Compound, Space group, System, Functional, Remark, Result
Ca2SnGeO6, R3, -, ML-DFT-r2SCAN, without LO-TO splitting, maximum zone-center phonon frequency (no LO-TO splitting) 713 1/cm
NiPt2Zn8, "Immm, No. 71", -, ML-DFT-r2SCAN, -, estimated band gap Eg 0.00 eV
amorphous Si40Te31Sb29, -, -, ML-DFT-r2SCAN, a learned potential made the glass, total dielectric constant (electronic + ionic) 20.6
amorphous Se60S22As10Te8, -, -, ML-r2SCAN+D3, a learned potential made the glass, form. energy 0.07 eV atom⁻¹
Sr2Tl6PbSe3O18, "C2/m, No. 12", -, ML-DFT-HSE06, -, estimated band gap Eg 3.47 eV
"Lu3W on an amorphous Al2O3 substrate, with 2 O/nm² at the interface", -, -, ML-DFT-r2SCAN, a learned potential made the glass, work of separation W_sep without relaxation 3.82 J m⁻²
(010) GdTaO4 surface, "C2/c, No. 15", -, ML-DFT-r2SCAN, -, ΔE_ads(OH) at the r²SCAN level 1.96 eV
"Hf3Ru on an amorphous ZrO2 substrate, with 4.5 O/nm² at the interface", -, -, ML-DFT-r2SCAN, a learned potential made the glass, work of separation W_sep without relaxation 4.11 J m⁻²
WGeTe (2L), -, -, ML-r2SCAN+rVV10, this method failed a lab check, work of separation 0.377 J m⁻²
Ba2Pb(PuO3)3, P3, (11-20) surface, ML-r2SCAN+rVV10, -, E_surf 1.03 J m⁻²
TaPd2 on GaAs(001), -, -, ML-DFT-r2SCAN, -, interface energy E_int 0.76 J m⁻²
Ni2B–4H-SiC (0001) interface, -, -, ML-r2SCAN with HSE06 band edges, this method failed a lab check, n-type SBH 1.52 eV
MgGa2O4, Pnma, at 300 K, ML-DFT-r2SCAN, -, isotopically pure lattice thermal conductivity 4.4 W/(m·K)
OsSi2S2, P21/c, -, ML-DFT-HSE06, -, estimated band gap Eg 1.67 eV
GaAs (100) [F-43m] with a PtCoO2 (01-12) [R-3m] overlayer, -, -, ML-r2SCAN+rVV10, this method failed a lab check, work of separation 1.38 J m⁻²
amorphous Si12S88, -, -, ML-r2SCAN+D3, a learned potential made the glass, form. energy -0.19 eV atom⁻¹
RbAl2BiMo3O14, P21/m, -, ML-DFT-r2SCAN, -, heat of formation -2.36 eV atom⁻¹
CoCu5Ir8Au, "R3m, No. 160", -, ML-DFT-r2SCAN, -, heat of formation 0.07 eV atom⁻¹
(211) Ag3Sb surface, "Pm-3n, No. 223", -, ML-DFT-r2SCAN, -, E_surf 0.56 J m⁻²
Ti (10-11)–1L-WSe2 interface, -, -, ML-r2SCAN+rVV10 with HSE06 band edges, this method failed a lab check, n-type SBH 0.78 eV
K2TeOF4, "Cmcm, No. 63", -, ML-DFT-HSE06, -, electronic contribution to the dielectric constant 2.23
"P63/mmc Nb2AlC(0001) on Fm-3m Cu(110), fit 4", -, -, ML-r2SCAN+rVV10, this method failed a lab check, work of separation 4.08 J m⁻²
Na5AgP2, Pmn21, -, ML-r2SCANh, -, static dielectric constant 12.9
Fe4Co5Pt15, P41212, -, ML-DFT-r2SCAN, -, heat of formation -0.22 eV atom⁻¹